Approximate values: calculated results with some random noise added.

We report the approximate r2SCAN 3D migration energy Em (upper bound) for vacancy-mediated tin diffusion on the titanium sublattice in titanium dioxide (TiO2) (P42/mnm, rutile, 4- charge state) as 2.64 eV.
In approximate r2SCAN, the (3+/+) level relative to the valence band maximum associated with C on O's site next to Ti on Al's site in α-Al2O3 (R-3c) is about 1.65 eV.
The approximate HSE06 prediction for the (3+/+) level relative to the valence band maximum of the Hf_{Ga}-S_{O} associate in beta-gallium oxide is about 1.22 eV.
The entry for a vertical PbO/BiITe heterostructure of monolayers records the approximate r2SCAN+rVV10 with HSE06 band edges conduction-band edge of PbO above that of BiITe as about 3.2 eV.
Approximate HSE06 puts the interfacial segregation energy relative to bulk Si0.5Ge0.5 for indium replacing germanium or silicon at the interface of Si0.5Ge0.5 grown on (001)-oriented germanium (1.55×10¹⁴ per cm²) (remark: the alloy is an ordered stand-in) at about -0.2 eV.
Question: For a vertical In2Se3-tet/MgAl2Se4 heterostructure of monolayers (remark: this method failed a lab check: barrier for holes), what is the valence-band edge of MgAl2Se4 above that of In2Se3-tet in approximate r2SCAN+rVV10 with HSE06 band edges? Answer: 0.2 eV.
Within the approximate HSE06 approximation, the metastable (2+/+) level's depth below the conduction band minimum for the F_{O}-N_{O} associate in ordered Hf0.5Zr0.5O2 (Pc, an ordered alloy) takes the value about 3.21 eV.
For a substitutional In impurity (Ge or Si site) at the Si0.5Ge0.5-on-Si(110) interface (1.19×10¹⁴ per cm²) (remark: the alloy is an ordered stand-in), the energy difference ΔE for Si-site substitution in bulk-like Si, measured from the main interface site expected from approximate HSE06 is 0.27 eV.
